Neural-network predictions for real and hypothetical materials (not simulated directly)

ML-r2SCAN+rVV10 run on monoclinic TiZr2SnO8 [P21] finished: B0 = 199 GPa
ML-HSE06+SOC run on In0.1875Al0.8125Sb–In0.375Al0.625As0.875Sb0.125 heterointerface (substrate: InP(001)) (remark: this method failed a lab check) finished: valence band discontinuity ΔEv (positive if higher in In0.1875Al0.8125Sb) = 0.75 eV